# ML estimates for possibly hypothetical materials

At the ML-DFT-r2SCAN level, amorphous Co80Ga12Mg8 oxide (remark: a learned potential made the glass) shows a static relative permittivity of 13. According to ML-r2SCAN+rVV10, CsNaSnTe3 (space group C2/m) has an electron effective mass of 0.6 mₑ.